Surrogate-model predictions

surrogate HSE gives a defect pair of the potassium interstitial and a vacancy on the nitrogen sublattice in wurtzite AlN [P63mc] (remark: shallow levels aren't counted) a (4+/2+) defect level below the bottom of the conduction band of 5.24 eV. estimated HSE predicts that a defect pair of fluorine replacing oxygen and carbon replacing oxygen in wurtzite BeO (remark: shallow levels aren't counted) has a (5+/4+) defect level below the bottom of the conduction band of 9.22 eV. ML-estimated HSE predicts that a defect pair of a nitrogen-on-boron antisite defect and germanium replacing boron in hexagonal BN (remark: shallow levels aren't counted) has a (0/1-) defect level below the bottom of the conduction band of 2.06 eV. ML-HSE gives Ni on Mg's site next to interstitial Be in MgO [Fm-3m] (remark: shallow levels aren't counted) a (3+/2+) defect level below the bottom of the conduction band of 6.33 eV.